Values estimated by a neural network for known or invented materials (not calculations)

ML-r²SCAN predicts that AgCuGe₆ in #148 has a ΔEf of 0.19 eV per atom.